Neural-network predictions for known or invented materials

Q: What does ML-r2SCAN+U and HSE06 give for LuAlV3F13 (P-1)?
A: The highest longitudinal-optic (LO) polar mode frequency is 703 cm⁻¹.

Task: estimate the ML-r²SCAN result for Pb2Ru2HgLi2O10 (P212121).
Answer: highest longitudinal-optic (LO) polar mode frequency 751 cm⁻¹

Q: What does ML-r²SCAN give for ZrSbO4F (C2/m)?
A: The highest longitudinal-optic (LO) polar mode frequency is 918 cm⁻¹.

Task: estimate the ML-r²SCAN result for RbIO3 (R3c).
Answer: highest longitudinal-optic (LO) polar mode frequency 806 cm⁻¹

Q: What does ML-r2SCAN+rVV10 and r2SCAN give for Sc2Te3 (R-3m)?
A: The highest longitudinal-optic (LO) polar mode frequency is 277 cm⁻¹.

Q: What does ML-r2SCAN+U+rVV10 and HSE06 give for GeBr2 (R-3m)?
A: The highest longitudinal-optic (LO) polar mode frequency is 204 cm⁻¹.

Q: What does ML-r2SCAN and PBEsol+U give for Lu2YbO4Br (P4/mmm)?
A: The highest longitudinal-optic (LO) polar mode frequency is 631 cm⁻¹.

Q: What does ML-r2SCAN and r2SCAN+rVV10 give for Cd(C2H6OCr)2(CrCN)2 (P-1)?
A: The highest longitudinal-optic (LO) polar mode frequency is 3147 cm⁻¹.

Task: estimate the ML-r²SCAN result for ScBCO (P63mc).
Answer: highest longitudinal-optic (LO) polar mode frequency 1140 cm⁻¹

Q: What does ML-r2SCAN+rVV10 and r2SCAN give for Cs3Se6S5 (Immm)?
A: The highest longitudinal-optic (LO) polar mode frequency is 429 cm⁻¹.

Task: estimate the ML-r2SCAN and HSE06 result for PtGaSbS6 (P-1).
Answer: highest longitudinal-optic (LO) polar mode frequency 379 cm⁻¹

Q: What does ML-r²SCAN give for Ca5P3O12H (P63/m)?
A: The highest longitudinal-optic (LO) polar mode frequency is 2046 cm⁻¹.